# Machine-learning estimates for materials that may not exist (not first-principles results)

Calculations on monoclinic Nb2Al3ReIr2Rh2 (P2, monoclinic) with ML-DFT-r2SCAN yield an estimated E_gap of 0.00 eV.

With ML-r2SCAN+rVV10, we obtain for tetragonal BiSnO2Cl (I4mm, tetragonal) an electron effective mass m* of 0.34 m_e.

Calculations on HfRu/InP(001) with ML-r2SCAN with HSE06 band edges (remark: this method failed a lab check) yield an n-type Schottky barrier of 0.32 eV.

With ML-DFT-HSE06, we obtain for KTcO4 (I41/a) a formation energy of -1.67 eV atom⁻¹.

With ML-DFT-r2SCAN, we obtain for La2Si2O7 (C2/m) a lattice contribution to the thermal conductivity at 300 K (directional average, single isotope per element, r2SCAN + BTE) of 4.2 W/m·K.

Calculations on cubic CaAg3Pt4O12(310) (Im-3, cubic) with ML-DFT-r2SCAN yield a surface energy γ of 1.38 J m⁻².

Calculations on the (01-14) surface of Rh2Ge3CuAl6 (P-3m1) with ML-DFT-PBEsol yield an E_vac − E_F of 4.54 eV.

Calculations on orthorhombic Ta6AuBi(001) (Pmm2, orthorhombic) with ML-DFT-r2SCAN yield a surface energy γ of 1.33 J m⁻².

With ML-HSEsol, we obtain for rhombohedral Ge4S3Se (R3m, rhombohedral) a low-frequency dielectric constant of 18.0.

With ML-r2SCAN+rVV10, we obtain for one mercury and one copper atom with their lattice sites swapped in trigonal Mg2Cu10Hg3Ge5Te20 (P3m1, trigonal) (charge: 0) a formation energy of a close antisite pair of 0.03 eV.

With ML-r2SCAN+rVV10, we obtain for amorphous In2O3–SnO2–Ga2O3 (81.3 mol% In2O3, 13.1 mol% SnO2, 5.6 mol% Ga2O3) (remark: a learned potential made the glass) a Young's modulus of elasticity of 111 GPa.

With ML-HSE06+SOC, we obtain for the interface of Zn0.0625Cd0.9375Te with MgTe (substrate: CdTe(110)) (remark: this method failed a lab check) a barrier height for holes going from Zn0.0625Cd0.9375Te to MgTe of 0.68 eV.